Estimates, from a fitted model

# ML-estimated formation energy [eV/atom]; ML-estimated melting point [kelvin]
FeI3 (P21/c) -0.30, 600
P1 Zn1 -0.30, 1200
Ti2Mg 0.01, 1400
Fe2.46Mn0.54N -0.17, 1400
Au1 Pt2 (Pmma) 0.04, 1700
Al9 Co3 Y1 -0.46, 1500
LaAsF8 -3.08, 610
Fe3 H1 N4 P1 -0.37, 1400
Hf2O5Zn -3.33, 2200
Nd1 O4 Ru1 -2.28, 1700
Co1 Li1 0.05, 930
Rb2LiLaCl6 -2.46, 950
Li1 Se1 -1.04, 900
LuBr3 -2.12, 1200
N2 Sr1 Ta1 -1.50, 2500
Mn1 S3 -0.58, 1000
Fe1.95La0.05S3O19.75H15.5 -1.28, 560
Cd0.95Cu0.05Al2O4 (Fd-3m) -2.85, 2000
AgH2ClO3 (P21/c) -0.30, 410
Cr2 Ge1 H2 O5 -1.74, 1300
Au1 Na3 Se2 -0.95, 980
Li3Sr2TaN4 -1.02, 1600
As1 Cu1 -0.02, 850
Cl14 Cu1 Zr3 -1.84, 630